Estimated by a model fitted to DFT

polar orthorhombic hafnia [#29], tin substituting for hafnium paired with tungsten substituting for hafnium by ML-DFT-HSE06 (remark: shallow levels aren't counted) => trap depth Ec − Et (3−/5−) 0.72 eV
beta-silicon nitride, carbon substituting for silicon paired with magnesium substituting for silicon by surrogate DFT-HSE06 (remark: shallow levels aren't counted) => trap depth Ec − Et (+/0) 5.4 eV
zircon (ZrSiO4), lithium substituting for zirconium paired with rhenium substituting for zirconium by estimated DFT-HSE06 (remark: shallow levels aren't counted) => trap depth Ec − Et (2+/0) 5.68 eV
wurtzite aluminum nitride, magnesium substituting for aluminum paired with tin substituting for aluminum by surrogate DFT-HSE06 (remark: shallow levels aren't counted) => trap depth Ec − Et (+/0) 5.37 eV
monoclinic ZrO2 [P21/c], Be on Zr's site next to La on Zr's site by ML-DFT-HSE06 (remark: shallow levels aren't counted) => trap depth Ec − Et (0/−) 4.2 eV
monoclinic HZO [#7], carbon substituting for oxygen paired with an interstitial potassium atom, an ordered alloy by ML-estimated DFT-HSE06 (remark: shallow levels aren't counted) => trap depth Ec − Et (+/−) 2.63 eV
alpha-Al2O3 [R-3c], Ta on Al's site next to interstitial Mn by ML-predicted DFT-HSE06 (remark: shallow levels aren't counted) => trap depth Ec − Et (0/−) 1.18 eV
3C-silicon carbide, carbon on the silicon site paired with platinum substituting for carbon by ML-DFT-HSE06 (remark: shallow levels aren't counted) => trap depth Ec − Et (0/−) 0.33 eV
tetragonal hafnium silicate [#141], sulfur substituting for oxygen paired with a silicon vacancy by ML-predicted DFT-HSE06 (remark: shallow levels aren't counted) => trap depth Ec − Et (−/2−) 3.62 eV
h-boron nitride, fluorine substituting for nitrogen paired with an interstitial beryllium atom by estimated DFT-HSE06 (remark: shallow levels aren't counted) => trap depth Ec − Et (0/−) 0.94 eV
alpha-quartz SiO2 [P3221], Ag on Si's site next to Ga on Si's site by surrogate DFT-HSE06 (remark: shallow levels aren't counted) => trap depth Ec − Et (0/−) 6.03 eV